Approximate values from a learned model for materials that may not exist:

[ML-r²SCAN+rVV10 and r²SCAN] CdZn2Be2S5 in C2: hole Frohlich coupling = 1.1
[ML-r2SCAN] Sc-Mg-Ni compound ScMgNi2 in Amm2: interband ε2 (2 eV) = 15
[ML-r²SCAN+U] PrAlFeCu3O8 in P1 (remark: 4f moments left out): log moment slope with log volume = 0.2
[ML-r2SCAN] Pa-W compound PaW2 in Fd-3m: density = 18 g/cm³
[ML-r2SCAN] CoSi10B8Rh in C2/m: daylight through a 10 nm film = 32 %
[ML-r²SCAN+rVV10] potassium sodium indium iodide KNa2In3I6 in P43: hole mass (in the ab plane) = 1.0 m_e
[ML-r²SCAN+U shifted to the HSE06 gap] Sr2ScCu2FeO7 in Ima2: onset of direct absorption at 10 per μm = 3.4 eV
[ML-r²SCAN+rVV10] film of K(110) on Al-terminated 211 MAX-type Nb2AlC(0001): spacing = 3.0 Å